Surrogate-model predictions

Calculations on a cubic MgAg(100)/cubic VN(100) junction with ML-estimated r2SCAN+rVV10 yield a work of separation W_sep of 1.51 J m⁻².

Calculations on a tetragonal InGaP2(001) [zincblende (100)]/monoclinic Al2O3(100) junction with ML-estimated r2SCAN+rVV10 yield a work of separation W_sep of 0.54 J m⁻².